Estimates, from a fitted model

Columns: ML-estimated refraction index; ML-estimated bulk modulus B [GPa]; ML-estimated band gap energy [eV]
GaTiNa2P3O12 (#198) 1.71, 70, 3.38
Al6GeTe10 2.86, 27, 1.56
Cl2ILi 1.90, 15, 2.11
Cl2O3 1.74, 12, 3.66
HYSi2O6 (#15) 1.67, 90, 7.50
LiBGe3O8 1.71, 90, 5.51
Cs2Ca2W3O12 1.75, 35, 4.39
BaCl0.05I1.95 1.98, 21, 5.34